Surrogate-model predictions

cubic Na (111)/cubic BaSnO3 (110) was studied in ML-estimated r²SCAN+rVV10 (remark: this method failed a lab check: work of separation), where its work of separation equals 1.4 J/m².

cubic LaMg (111)/orthorhombic RuGa2 (001) was studied in ML-estimated r²SCAN+rVV10 (remark: this method failed a lab check: work of separation), where its work of separation equals 2.6 J/m².

Within ML-estimated r²SCAN+rVV10, Al-terminated Ta2AlC (0001) (211 MAX structure) covered by Bi (0001) (remark: this method has passed no lab check, and failed one on pairs that react) is found to have a work of separation of 1 J/m².

Within ML-estimated r²SCAN+rVV10, La2SiO5 (−101) (X1 oxyorthosilicate structure) covered by Ag (001) (remark: this method failed a lab check: a work of adhesion's change between two substrates) is found to have a work of separation of 0.7 J/m².

cubic Rh2P (111)/hexagonal Pt2Si3 (0001) was studied in ML-estimated r²SCAN+rVV10, where its work of separation equals 3.6 J/m².

BN (110) (zinc blende structure) covered by CoAl (110) was studied in ML-estimated r²SCAN+rVV10 (remark: this method failed its lab check), where its work of separation equals 2.1 J/m².

Within ML-estimated r²SCAN+rVV10, monoclinic CuNbO3 (110)/tetragonal La2O2Te (101) is found to have a work of separation of 0.9 J/m².

Within ML-estimated r²SCAN+rVV10, cubic PdCu3 (111)/monoclinic Ga4GeO8 (20-1) (remark: this method failed a lab check: work of separation) is found to have a work of separation of 0.8 J/m².